Machine-learning estimates, not calculations

formula; theory; separation work [J m⁻²]
SnSe2(0001)/Ba5Nb4O15(0001) interface; ML-r2SCAN+rVV10; 0.36
Si(110)/Na3OCl(110) interface; ML-r2SCAN+rVV10; 1.24
TiIr3(100)/TiGa3(001) interface; ML-r2SCAN+rVV10; 5.91
NaBr(100)/AlP(110) interface; ML-r2SCAN+rVV10; 0.27